Task: estimate the ML-r2SCAN meta-GGA result for Ba2Ni2Sn2N (space group No. 12).
Answer: estimated band gap 0.00 eV

Task: estimate the ML model of a learned potential result for a-SrAlSiOx (Sr:Al:Si = 38:34:28).
Answer: density 3.39 g/cm³

Q: What does ML-r2SCAN meta-GGA give for Ti2Ni21B6 (space group No. 157)?
A: The ΔEf is -0.32 eV/atom.

Task: estimate the ML-r²SCAN+rVV10 result for GdHCl2 (space group No. 194).
Answer: ΔEf -2.09 eV/atom

Task: estimate the ML-r2SCAN meta-GGA result for Ba2HoSbO6 (space group No. 225).
Answer: static dielectric constant κ 21.0

Q: What does ML-HSE06 hybrid DFT give for Nd7O5(SO3)4Cl3 (space group No. 2) (remark: 4f levels left out)?
A: The estimated band gap is 5.56 eV.

Q: What does ML-r²SCAN+rVV10 give for a-W–Se (11 at.% W and 89 at.% Se) (remark: a learned potential made the glass)?
A: The formation energy is -0.10 eV/atom.

Task: estimate the ML model of the study of a defect (r²SCAN+rVV10, against HSE06's band edges) result for the H interstitial in MgHg2S3 (space group No. 44) (remark: further charges may be stable).
Answer: E_form (mid-gap Fermi level, growth conditions favoring the defect) 0.71 eV

Q: What does ML-r²SCAN+rVV10 give for Nb–Si metallic glass (85 at.% Nb and 15 at.% Si) (remark: a learned potential made the glass)?
A: The density is 7.75 g/cm³.

Task: estimate the ML-r2SCAN meta-GGA result for Ca2LaTaO6 (space group No. 148).
Answer: static dielectric constant κ 34.1

Task: estimate the ML-r²SCAN+rVV10 result for CdBi2Se2S2 (space group R-3m).
Answer: bulk modulus B 39.5 GPa

Q: What does ML-r2SCAN meta-GGA give for WNB (112) (space group No. 62)?
A: The work function φ is 4.61 eV.

Q: What does ML-HSE06 hybrid DFT give for NaGeSi2As3 (space group No. 12)?
A: The estimated band gap is 1.59 eV.

Task: estimate the ML-r²SCAN+rVV10 with HSE06 band edges result for the Li2CO3(001) (zabuyelite type)–Cr(110) interface.
Answer: n-SBH 3.15 eV

Task: estimate the ML-r²SCAN+U result for FeNO4 (space group No. 62) (absolute temperature 300 K).
Answer: isotope-pure lattice thermal conductivity (LTC) 2.73 W m-1 K-1

Q: What does ML-HSE06 hybrid DFT give for BaNa2CuSiP3 (space group I-42d)?
A: The static dielectric constant κ is 14.5.

Q: What does ML-r2SCAN meta-GGA give for NbMnFe2 (space group No. 166)?
A: The plasma energy ħω_p is 2.43 eV.

Task: estimate the ML-r²SCAN with HSE06 band edges result for a Se antisite on the Al site in Al5P3Se3 (space group No. 25) (under the most favorable growth conditions for the defect) (remark: further charges may be stable).
Answer: midgap formation energy 3.03 eV

Task: estimate the ML-r²SCAN+U and HSE06 result for ZrGe2O6 (space group R3m).
Answer: high-frequency dielectric constant ε∞ 3.32

Q: What does ML-HSE06 hybrid DFT give for Ba3Tm2SiSeO8 (space group P2/c) (remark: 4f levels left out)?
A: The estimated band gap is 3.02 eV.

Q: What does ML-r2SCAN meta-GGA give for a-SiO2/(Dy,Mo)Ox/a-HfO2 (Dy:Mo = 75:25 in the interlayer) (remark: a learned potential made the glass; this method failed a lab check; the HfO2 is largely crystalline)?
A: The threshold voltage shift is -0.290 V.

Q: What does ML-HSE06 + spin-orbit coupling give for the AlGaAs (18.75% Al)/In0.25Al0.6875Ga0.0625As heterojunction grown on InAs0.0625P0.9375(110) (remark: this method failed a lab check)?
A: The CBO (In0.25Al0.6875Ga0.0625As − Al0.1875Ga0.8125As) is 0.50 eV.

Task: estimate the ML-HSEsol result for CuMg2InS4 (space group No. 31).
Answer: static dielectric constant κ 7.3

Q: What does ML-r2SCAN meta-GGA give for a-Ge–Sb–Te–Se (49 at.% Ge, 4 at.% Sb, 33 at.% Te and 14 at.% Se) (remark: a learned potential made the glass)?
A: The low-frequency dielectric constant is 29.6.

Q: What does ML-r2SCAN meta-GGA give for MgZnBeO3 (space group No. 15)?
A: The valence-band hole effective mass is 1.95 m0.

Q: What does ML-r2SCAN meta-GGA give for LuY3O6 (101) (space group No. 14)?
A: The ionization energy is 5.27 eV.

Q: What does ML-r2SCAN meta-GGA give for a neutral Ga vacancy defect in Ga2SiO5 (space group No. 63) (μ_Ga at the Ga-rich limit)?
A: The formation energy E_f is 8.96 eV.

Task: estimate the ML-r²SCAN+rVV10 with HSE06 band edges result for the Al2SiO5(101) (andalusite type)–Ag(001) interface.
Answer: n-SBH 2.66 eV

Q: What does ML-r2SCAN meta-GGA give for LaDy2Ti6Ga12 (space group I4/mmm) (remark: 4f levels left out)?
A: The estimated band gap is 0.00 eV.

Q: What does ML-r²SCAN+rVV10 give for the MoO2(100) (tugarinovite type)–Cd(0001) interface (remark: this method failed a lab check)?
A: The interfacial cleavage energy is 0.81 J/m².

Task: estimate the ML model of an optimally tuned hybrid with spin-orbit coupling result for K8Al2O7 (space group No. 36).
Answer: estimated band gap 5.61 eV

Q: What does ML-r²SCAN+rVV10 give for BaThP2S8 (space group No. 1)?
A: The valence-band hole effective mass is 2.15 m0.